1. monoclinic BaNi$_3$Se$_4$ (P2$_1$/m), neutral Se vacancy, at the Se-rich extreme: ML-r²SCAN+rVV10 defect formation energy 2.1 eV
2. LiAlAs2 (Pca21): ML-DD-r²SCANH with spin-orbit coupling predicted band gap 1.5 eV